Values estimated by a neural network for possibly hypothetical materials (not simulated directly):

Within ML-r²SCAN+rVV10, HfS2 monolayer on a Zn(0001) electrode is found to have a unrelaxed work of separation of 0.47 J/m². PdSe2 monolayer on a Ta2Se electrode was studied in ML-r²SCAN+rVV10, where its unrelaxed work of separation equals 0.37 J/m².